Q: What does ML-r²SCAN give for Ce9Nb2Ag6Ge2O5 [C2/c]?
A: The minimum plasma frequency is 0.83 eV.

Task: estimate the ML-r2SCAN+U result for tetragonal potassium neptunium fluoride (KNp2F6) [I4/mmm, no. 139].
Answer: minimum plasma frequency 0.07 eV

Task: estimate the ML-r²SCAN result for Co6WCd5 [Immm].
Answer: minimum plasma frequency 1.74 eV

Q: What does ML-r²SCAN give for tetragonal barium titanium oxide (Ba2Ti5O9) [P4/mmm, no. 123]?
A: The minimum plasma frequency is 0.82 eV.

Task: estimate the ML-r2SCAN+rVV10 result for hexagonal barium antimonide (Ba5Sb3) [P63/mcm, no. 193].
Answer: minimum plasma frequency 0.39 eV

Q: What does ML-r²SCAN give for orthorhombic Ca4Mg3Sc6NbV2Te4 [Aea2, no. 41]?
A: The minimum plasma frequency is 0.77 eV.

Task: estimate the ML-r2SCAN+U result for monoclinic LaNi3Ag2PtO9 [Pm, no. 6].
Answer: minimum plasma frequency 1.01 eV

Task: estimate the ML-r²SCAN result for Ti12Al12Fe2Cu2Pd9 [Pnma].
Answer: minimum plasma frequency 1.17 eV

Q: What does ML-r²SCAN give for hexagonal Sc6GeGa2 [P-62m, no. 189]?
A: The minimum plasma frequency is 1.34 eV.

Task: estimate the ML-r²SCAN result for Ca2Cu2Al [Immm].
Answer: minimum plasma frequency 3.06 eV

Task: estimate the ML-r2SCAN+rVV10 result for tetragonal intermetallic CuAu2InLa4 [I-42m, no. 121].
Answer: minimum plasma frequency 2.95 eV

Task: estimate the ML-r²SCAN result for orthorhombic intermetallic TaZr6Ti [Amm2, no. 38].
Answer: minimum plasma frequency 2.66 eV

Q: What does ML-r2SCAN+rVV10 give for monoclinic platinum chromium selenide (Pt2CrSe2) [P2/c, no. 13]?
A: The minimum plasma frequency is 1.40 eV.

Task: estimate the ML-r²SCAN result for Ho14Zn23Cd23Co12 [P-3m1].
Answer: minimum plasma frequency 1.99 eV

Q: What does ML-r²SCAN give for GaCuTePt2 [C2/m]?
A: The minimum plasma frequency is 2.81 eV.

Task: estimate the ML-r²SCAN result for orthorhombic intermetallic In3Ga9Sn2 [Immm, no. 71].
Answer: minimum plasma frequency 5.82 eV

Q: What does ML-r²SCAN give for orthorhombic intermetallic LaMg3Ga2 [Cmmm, no. 65]?
A: The minimum plasma frequency is 3.00 eV.

Q: What does ML-r²SCAN give for hexagonal intermetallic Ba2LaNi6 [P6/mmm, no. 191]?
A: The minimum plasma frequency is 1.77 eV.

Task: estimate the ML-r²SCAN result for Mg2CoSb3 [Cmmm].
Answer: minimum plasma frequency 2.43 eV

Task: estimate the ML-r²SCAN result for tetragonal ZnCdP4Pd14S4 [I4/mmm, no. 139].
Answer: minimum plasma frequency 1.66 eV

Q: What does ML-r²SCAN give for tetragonal intermetallic NbWRhIr [I-4m2, no. 119]?
A: The minimum plasma frequency is 7.21 eV.

Q: What does ML-r²SCAN give for rhombohedral intermetallic MnV16Ga7Ag40 [R-3c, no. 167]?
A: The minimum plasma frequency is 1.91 eV.

Task: estimate the ML-r²SCAN result for hexagonal intermetallic La3ZrMg3Ni2 [P-62m, no. 189].
Answer: minimum plasma frequency 2.15 eV

Q: What does ML-r²SCAN give for Zr2ThTeN [P4/mmm]?
A: The minimum plasma frequency is 3.84 eV.

Q: What does ML-r²SCAN give for orthorhombic La8Ge2Al [Imm2, no. 44]?
A: The minimum plasma frequency is 1.63 eV.

Task: estimate the ML-r²SCAN result for monoclinic europium telluride (Eu3Te2) [C2/c, no. 15].
Answer: minimum plasma frequency 0.36 eV

Task: estimate the ML-r²SCAN result for Sc3AuAl3Ge2 [P-62m].
Answer: minimum plasma frequency 2.81 eV

Task: estimate the ML-r²SCAN result for tetragonal vanadium nickel telluride (VNi4Te4) [I4/mmm, no. 139].
Answer: minimum plasma frequency 1.92 eV

Task: estimate the ML-r²SCAN result for tetragonal intermetallic Ba2Pd4Zn3Ga [P-4m2, no. 115].
Answer: minimum plasma frequency 2.86 eV

Q: What does ML-r²SCAN give for tetragonal SrCo4SbAs2 [P4/mmm, no. 123]?
A: The minimum plasma frequency is 2.18 eV.

Q: What does ML-r2SCAN+rVV10 give for monoclinic intermetallic Ba5SrBi4 [C2/m, no. 12]?
A: The minimum plasma frequency is 0.24 eV.

Task: estimate the ML-r2SCAN+rVV10 result for tetragonal yttrium palladium antimonide (Y2PdSb4) [P-4m2, no. 115].
Answer: minimum plasma frequency 1.90 eV